Surrogate-model predictions for possibly hypothetical materials (not calculations)

- KTa0.5Nb0.5O3/AgTa0.25Nb0.75O3 on SrTiO3(001): an ML model of a dielectric-dependent hybrid + spin-orbit coupling (remark: this method failed a lab check) CBO (AgTa0.25Nb0.75O3 relative to KTa0.5Nb0.5O3) -0.1 eV
- NiRuSbO6 in P-31c, trigonal: ML-r2SCAN+U B0 152 GPa
- Y2Si2O7 (130) surface in P2_1/m, monoclinic, from the bulk band edges: ML-DFT-r2SCAN valence band maximum below the vacuum level 7.5 eV
- Ti3Mn6Al4Zn15Ni10 (101) surface in I4/mmm, tetragonal: ML-DFT-r2SCAN specific surface energy 1.7 J/m2